Surrogate-model predictions

Interstitial lanthanum diffusion in Cu2O (space group Pn-3m) (cuprite, charge +3) was studied in surrogate r2SCAN, where its long-range migration barrier equals 0.71 eV. Within ML-estimated r2SCAN, the +4 state of mobile interstitial Hf in In0.5Ga0.5As, with In and Ga in alternate (001) planes (the real alloy is mostly random) is found to have a migration energy of 1.56 eV. Ba on the Al site paired with a Al vacancy, q = -4 in AlN (space group P63mc) (wurtzite) was studied in ML-HSE06, where its hopping barrier for long-range diffusion equals 3.08 eV. Mn migration by the interstitial mechanism in HfZrO4 (space group Pc) (ordered ferroelectric, charge +4) was studied in estimated HSE06, where its migration barrier equals 2.42 eV. Within estimated HSE06, mobile interstitial Te carrying total charge +6 in SnO2 (rutile) is found to have a migration barrier of 1.96 eV. Co(i)^0 in ZrO2 (space group P42/nmc) (tetragonal) was studied in surrogate r2SCAN, where its diffusion barrier equals 1.43 eV. Within estimated r2SCAN, W in interstitial configuration with charge +4 in HfO2 (monoclinic) is found to have a migration barrier of 2.69 eV. Interstitially diffusing Co in charge state 0 in quartz-type GeO2 was studied in surrogate r2SCAN, where its kinetic barrier to long-range diffusion equals 0.26 eV.